In place of calculations or measurements, all entries below give a machine-learned model's estimate of what the named method would yield. Some random noise has been added.

The entry for nickel at an interstitial site at the plane of contact between ScCu (relaxed from COD 1523972) and Si (100) (remark: an idealized interface) records the estimated r2SCAN dopant segregation energy as about -1.50 eV.
For the segregation energy (negative when the best interface site is more stable than a site inside the semiconductor) of one titanium atom in an interstitial position at the buried interface of W (bcc)-covered Ge (100) (remark: an idealized interface), estimated r2SCAN yields -2.60 eV.
Applied to an extra niobium atom between lattice sites at the Si (111) face beneath a layer of PtGe (remark: an idealized interface), estimated r2SCAN gives the solute segregation energy (energy with the dopant at its preferred interface site less that with it in the semiconductor) as -1.82 eV.
The predicted solute segregation energy (energy with the dopant at its preferred interface site less that with it in the semiconductor) for an extra carbon atom between lattice sites at the interface of RhSi on Si (110) (remark: an idealized interface), using estimated r2SCAN, is -2.4 eV.
Using estimated r2SCAN, we find that the segregation energy (energy change on moving the dopant from inside the semiconductor to its most stable interface site) for substitutional tin at an interface site in the a-TiO₂/Si (100) stack (remark: an idealized interface; a learned potential made the glass) is 0.0 eV.
Estimated r2SCAN predicts the interface segregation energy (referenced to the dopant inside the semiconductor, negative if the best interface site attracts it) for interstitial cobalt located at the Ge (111)/YRh₅ (relaxed from COD 1523668) boundary (remark: an idealized interface) to be -2.03 eV.
The entry for the Pt_i defect sitting between the RhSb film and the Si (100) surface (remark: an idealized interface) records the estimated r2SCAN solute segregation energy (energy with the dopant at its preferred interface site less that with it in the semiconductor) as -2.4 eV.
The short answer is that the estimated r2SCAN segregation energy (final minus initial energy as the dopant leaves the semiconductor interior for the best interface site) for phosphorus on the Si sublattice at the buried interface of ScAg (relaxed from COD 1509537)-covered SiGe (100) (remark: an idealized interface) is -1.45 eV.
Within estimated r2SCAN, the best-site segregation energy (interface minus semiconductor interior) for substitutional arsenic at the plane of contact between NbC (rock salt) and Si (100) (remark: an idealized interface) comes to -0.73 eV.
The table lists the estimated r2SCAN segregation energy for an extra zinc atom between lattice sites placed at the Pd (fcc)-on-Si (111) interface (remark: an idealized interface) as -2.10 eV.
